Estimated by a model fitted to DFT

According to surrogate r2SCAN+rVV10, P4/mmm NbIr(100) on C2/m HgCdO2(11-1) (remark: this method failed a lab check: work of separation) has an interface separation energy of 4.1 J m⁻².
At the surrogate r2SCAN+rVV10 level, a Ru(10-11)/YN(100) stack (remark: this method failed a lab check: work of separation) shows an interface separation energy of 2.1 J m⁻².